Estimated by a model fitted to DFT

Q: What does estimated r2SCAN+rVV10 give for Cmcm VB(001) on R-3m RbDyO2(10-11) (remark: this method failed a lab check: work of separation)?
A: The W_sep is 0.62 J/m².

Task: estimate the estimated r2SCAN+rVV10 result for the orthorhombic Y3Ge4(001)/tetragonal YB4(100) interface.
Answer: W_sep 1.96 J/m²

Task: estimate the estimated r2SCAN+rVV10 result for P63/mmc TiSe(10-10) on R3m InSe(0001) (remark: this method failed a lab check: work of separation).
Answer: W_sep 0.25 J/m²

Q: What does estimated r2SCAN+rVV10 give for the hexagonal Nb4AlC3(0001)/cubic CdTe(100) interface (remark: this method failed a lab check: work of separation)?
A: The W_sep is 2.06 J/m².

Q: What does estimated r2SCAN+rVV10 give for the cubic ScAl3(100)/cubic LuS(100) interface?
A: The W_sep is 1.54 J/m².

Task: estimate the estimated r2SCAN+rVV10 result for the cubic LaPb3(111)/face-centered cubic Pd(111) interface.
Answer: W_sep 3.02 J/m²

Task: estimate the estimated r2SCAN+rVV10 result for Pm-3m AuZn(100) on Fm-3m CaTe(100) (remark: this method failed a lab check: work of separation).
Answer: W_sep 0.93 J/m²

Q: What does estimated r2SCAN+rVV10 give for the hexagonal YB2(10-11)/orthorhombic ZnGeN2(010) interface (remark: this method failed a lab check: work of separation)?
A: The W_sep is 2.77 J/m².

Q: What does estimated r2SCAN+rVV10 give for the cubic ScPd3(111)/tetragonal YSi2(001) interface?
A: The W_sep is 3 J/m².

Q: What does estimated r2SCAN+rVV10 give for Mo(110)/ilmenite-structured ZnTiO3(10−14) (remark: this method failed a lab check: a work of adhesion's change between two substrates)?
A: The W_sep is 2.14 J/m².

Q: What does estimated r2SCAN+rVV10 give for the cubic NiAl(110)/orthorhombic Rb2PtS2(001) interface (remark: this method failed a lab check: work of separation)?
A: The W_sep is 0.47 J/m².

Q: What does estimated r2SCAN+rVV10 give for P-3m1 MgBr2(0001) on R-3m Sr2NI(10-14)?
A: The W_sep is 0.25 J/m².